Machine-learning estimates, not calculations

estimated HSE gives the Sc-C pair (Sc_{Ga}–Cᵢ) in GaP a binding energy (positive if they attract) (Sc_Ga(0) + C_i(0) → Sc_Ga–C_i(0)) of 0.45 eV.

ML-estimated HSE gives the Fe-H pair (Fe_{Hf}–Hᵢ) in monoclinic HfO₂ in P2₁/c a binding energy (positive if they attract) (Fe_Hf(0) + H_i(+1) → Fe_Hf–H_i(+1)) of 0.32 eV.

surrogate HSE gives the Cu-Fe pair (CuAl–FeAl) in alpha-Al₂O₃ in R-3c a binding energy (positive if they attract) (Cu_Al(0) + Fe_Al(+1) → Cu_Al–Fe_Al(+1)) of 0.55 eV.

estimated HSE gives Fe on Ga's site next to K on Ga's site in β-Ga2O3 in C2/m a binding energy (positive if they attract) (Fe_Ga(0) + K_Ga(+1) → Fe_Ga–K_Ga(+1)) of 0.56 eV.

ML-estimated HSE predicts that the In-Zr pair (InAl–ZrAl) in AlN has a binding energy (positive if they attract) (between neutral defects) of 0.08 eV.

ML-estimated HSE predicts that F on C's site next to interstitial C in C in Fd-3m has a binding energy (positive if they attract) (F_C(-1) + C_i(-1) → F_C–C_i(-2)) of 5.81 eV.

ML-predicted HSE gives the Be-Cr pair (Be_{Ga}–Crᵢ) in GaN a binding energy (positive if they attract) (Be_Ga(-1) + Cr_i(+1) → Be_Ga–Cr_i(0)) of 1.42 eV.

ML-HSE gives the La-H pair (La_{Ga}–Hᵢ) in CuAu-I ordered In₀.₅Ga₀.₅As (an ordered alloy) a binding energy (positive if they attract) (between neutral defects) of 0.27 eV.

ML-estimated HSE predicts that the Bi-Li pair (Bi_{Ge}–Liᵢ) in Ge has a binding energy (positive if they attract) (Bi_Ge(+1) + Li_i(+1) → Bi_Ge–Li_i(+2)) of -0.28 eV.

ML-predicted HSE gives the C-Ga pair (CSi–GaC) in beta-SiC a binding energy (positive if they attract) (between neutral defects) of 1.95 eV.

ML-HSE predicts that the Si-Cl pair (Si_{Al}–Clᵢ) in rhombohedral perovskite LaAlO₃ has a binding energy (positive if they attract) (Si_Al(+1) + Cl_i(+1) → Si_Al–Cl_i(+2)) of 0.04 eV.

ML-HSE predicts that the C-Mn pair (C_{O}–Mnᵢ) in monoclinic ZrO₂ has a binding energy (positive if they attract) (Fermi level at mid-gap) of 0.95 eV.

estimated HSE gives the Cd-Cr pair (Cd_{Zr}–Crᵢ) in ordered Hf₀.₅Zr₀.₅O₂ in Pc (an ordered alloy) a binding energy (positive if they attract) (Cd_Zr(-2) + Cr_i(0) → Cd_Zr–Cr_i(-2)) of 0.5 eV.

ML-estimated HSE gives the P-K pair (P_{Si}–Kᵢ) in zincblende Si₀.₅Ge₀.₅ in F-43m (an ordered alloy) a binding energy (positive if they attract) (between neutral defects) of 0.17 eV.

estimated HSE predicts that the Na-Si pair (NaIn–SiIn) in InGaZnO₄ in P2/m (an ordered alloy) has a binding energy (positive if they attract) (Na_In(-1) + Si_In(+1) → Na_In–Si_In(0)) of 0.9 eV.

ML-HSE predicts that the Ag-H pair (Ag_{Sn}–Hᵢ) in tetragonal rutile SnO₂ has a binding energy (positive if they attract) (Ag_Sn(-1) + H_i(+1) → Ag_Sn–H_i(0)) of 1.17 eV.

ML-predicted HSE predicts that B on Si's site next to Ca on Si's site in diamond cubic Si in Fd-3m has a binding energy (positive if they attract) (B_Si(-1) + Ca_Si(0) → B_Si–Ca_Si(-1)) of 0.7 eV.

surrogate HSE gives C on O's site next to Sc on Si's site in α-quartz SiO2 in P3221 a binding energy (positive if they attract) (Fermi level at the valence band's top) of 5.68 eV.

ML-predicted HSE predicts that the Mo-Mn pair (Mo_{Y}–Mnᵢ) in cubic Y₂O₃ in Ia-3 has a binding energy (positive if they attract) (Mo_Y(-2) + Mn_i(-1) → Mo_Y–Mn_i(-3)) of 0.94 eV.

estimated HSE gives Sr on B's site next to interstitial Cl in BN in F-43m a binding energy (positive if they attract) (Sr_B(-1) + Cl_i(+1) → Sr_B–Cl_i(0)) of 1.91 eV.

estimated HSE predicts that the P-Be pair (P_{Te}–Beᵢ) in CdTe has a binding energy (positive if they attract) (between neutral defects) of 2.67 eV.

surrogate HSE gives the Ni-Sn pair (NiHf–SnHf) in zircon-type HfSiO₄ a binding energy (positive if they attract) (Ni_Hf(0) + Sn_Hf(0) → Ni_Hf–Sn_Hf(0)) of 0.07 eV.

ML-HSE gives Cu on Zn's site next to Ge on Zn's site in wurtzite ZnO in P63mc a binding energy (positive if they attract) (Cu_Zn(0) + Ge_Zn(+1) → Cu_Zn–Ge_Zn(+1)) of 0.62 eV.

estimated HSE predicts that the vacancy-K pair (v_{Mo}–Kᵢ) in 2H-MoS₂ has a binding energy (positive if they attract) (v_Mo(-3) + K_i(+1) → v_Mo–K_i(-2)) of 1.95 eV.

ML-HSE predicts that the F-Li pair (F_{O}–Liᵢ) in hexagonal La₂O₃ has a binding energy (positive if they attract) (between neutral defects) of 0.45 eV.

ML-predicted HSE predicts that the Ba-O pair (Ba_{Mg}–Oᵢ) in MgO has a binding energy (positive if they attract) (Ba_Mg(+1) + O_i(+1) → Ba_Mg–O_i(+2)) of 0.64 eV.

ML-HSE gives the Ta-vacancy pair (TaCa–VF) in fluorite CaF₂ a binding energy (positive if they attract) (between neutral defects) of 1.16 eV.

ML-estimated HSE predicts that Si on As's site next to Ti on Ga's site in zinc-blende GaAs in F-43m has a binding energy (positive if they attract) (Fermi level at the conduction band's bottom) of 0.02 eV.

surrogate HSE gives the Mg-Mo pair (MgZr–MoZr) in ZrSiO₄ in I4₁/amd a binding energy (positive if they attract) (Mg_Zr(-2) + Mo_Zr(0) → Mg_Zr–Mo_Zr(-2)) of 0.08 eV.

ML-predicted HSE gives Br on O's site next to interstitial C in bixbyite In2O3 in Ia-3 a binding energy (positive if they attract) (Fermi level at the conduction band's bottom) of 0.05 eV.